Surrogate-model predictions

When LaGa2(10-12) (P6/mmm) grown on NbIr(101) (P4/mmm) is calculated with ML-estimated r²SCAN+rVV10, the work of separation (WoS) is 2.73 J m⁻².
When Pnma Ni2Ge(001) on I-42d CaGeN2(110) is calculated with ML-estimated r²SCAN+rVV10 (remark: this method failed a lab check: work of separation), the work of separation (WoS) is 2.4 J m⁻².
When the C40-type VSi2(11−21)/Nb(110) interface is calculated with ML-estimated r²SCAN+rVV10 (remark: this method has passed no lab check, and failed one on pairs that react), the interfacial cleavage energy is 4.11 J m⁻².
We ran ML-estimated r²SCAN+rVV10 on SrAs(10-10) (P-62m) grown on CuGaTe2(110) (I-42d) and found that its work of separation (WoS) is 0.97 J m⁻².
We ran ML-estimated r²SCAN+rVV10 on Nb3Te(111) (Pm-3n) grown on ZnS(0001)A (P6_3mc) [4H polytype] (remark: this method failed a lab check: work of separation) and found that its work of separation (WoS) is 2.48 J m⁻².
When VN(100) (Fm-3m) grown on Li(110) (Im-3m) is calculated with ML-estimated r²SCAN+rVV10, the work of separation (WoS) is 1.8 J m⁻².
When the Ti-terminated 211 MAX-type Ti2AlN(0001)/Ca(001) interface is calculated with ML-estimated r²SCAN+rVV10 (remark: this method has passed no lab check, and failed one on pairs that react), the interfacial cleavage energy is 2.25 J m⁻².
We ran ML-estimated r²SCAN+rVV10 on Ni3S2(10-11) (R32) grown on CuInS2(110) (I-42d) (remark: this method failed a lab check: work of separation) and found that its work of separation (WoS) is 0.69 J m⁻².
When ZrGe2(021) (Cmcm) grown on PdCoO2(0001) (R-3m) is calculated with ML-estimated r²SCAN+rVV10, the work of separation (WoS) is 4.17 J m⁻².
We ran ML-estimated r²SCAN+rVV10 on Y3Ge5(011) (Fdd2) grown on Al2O3(11-23) (R-3c) (remark: this method failed a lab check: work of separation) and found that its work of separation (WoS) is 1.65 J m⁻².
When CuMnAs(001) (P4/nmm) grown on ThNi2(10-11) (P6/mmm) is calculated with ML-estimated r²SCAN+rVV10, the work of separation (WoS) is 3.14 J m⁻².
When Fm-3m Au(100) on Pm-3m ZrRu(111) is calculated with ML-estimated r²SCAN+rVV10, the work of separation (WoS) is 3.34 J m⁻².
When the litharge-type PbO(001)/La(111) interface is calculated with ML-estimated r²SCAN+rVV10 (remark: this method failed a lab check: a work of adhesion's change between two substrates), the interfacial cleavage energy is 0.62 J m⁻².
We ran ML-estimated r²SCAN+rVV10 on Ca(111) on Si-ended CoSi(111) (FeSi structure) (remark: this method has passed no lab check, and failed one on pairs that react) and found that its interfacial cleavage energy is 2.61 J m⁻².
When NiAl(110) (Pm-3m) grown on InN(11-20) (P6_3mc) is calculated with ML-estimated r²SCAN+rVV10 (remark: this method failed a lab check: work of separation), the work of separation (WoS) is 2.07 J m⁻².
We ran ML-estimated r²SCAN+rVV10 on Pbcn W2C(101) on Cmcm VB(010) and found that its work of separation (WoS) is 6.19 J m⁻².
We ran ML-estimated r²SCAN+rVV10 on BaAu2O4(101) (I4_1/a) grown on MgV2O6(001) (C2/m) and found that its work of separation (WoS) is 1.29 J m⁻².
When Cmc21 Rb2Se3(010) on R-3m RbLaO2(10-14) is calculated with ML-estimated r²SCAN+rVV10, the work of separation (WoS) is 0.5 J m⁻².
When TaB(010) (Cmcm) grown on NdSe(100) (Fm-3m) is calculated with ML-estimated r²SCAN+rVV10, the work of separation (WoS) is 2.42 J m⁻².
We ran ML-estimated r²SCAN+rVV10 on I-42d CuAlS2(110) on R-3m KPrO2(10-14) and found that its work of separation (WoS) is 0.8 J m⁻².
We ran ML-estimated r²SCAN+rVV10 on R-3m CuAlO2(01-12) on I-42d MgGeP2(101) and found that its work of separation (WoS) is 1.08 J m⁻².
When Cu2GeTe3(121) (Imm2) grown on CoSi(110) (P2_13) is calculated with ML-estimated r²SCAN+rVV10, the work of separation (WoS) is 1.38 J m⁻².
We ran ML-estimated r²SCAN+rVV10 on Ta2C(0001) (P-3m1) grown on HfB12(111) (Fm-3m) and found that its work of separation (WoS) is 8.1 J m⁻².
We ran ML-estimated r²SCAN+rVV10 on Ti3InN(111) (Pm-3m) grown on Pt(110) (Fm-3m) and found that its work of separation (WoS) is 5.38 J m⁻².